# Neural-network predictions for known or invented materials (not calculations)

ML-r2SCAN shifted to the HSE06 gap with spin–orbit coupling gives Tl2BeI4 [P21] a real refractive index (589 nm) of 2.42.
ML-r2SCAN+rVV10 shifted to the HSE06 gap gives Au2InO4Sc [P4/ncc] an estimated absorption onset energy minus bandgap of 1.012 eV.
ML-r2SCAN+U shifted to the HSE06 gap predicts that V4CuNiP2O14 [C2/c] has a Vd of 11.2.
ML-r2SCAN predicts that Ge4PtRh [C222] has an imaginary dielectric function ε2(633 nm) of 25.0.
ML-r2SCAN and r2SCAN+rVV10 predicts that Bi2La4Te9 [Pnma] has a high-frequency polarizability α∞ of 85 Å³ per formula unit.
ML-r2SCAN gives GaIn2Pd [P-3m1] a vt of 1.70 km/s.
ML-r2SCAN gives CoNNb [P3m1] an abs(P(EF)) of 6.6 %.
ML-r2SCAN predicts that V8N5 [P-4m2] has an elastic stiffness C66 of 133.5 GPa.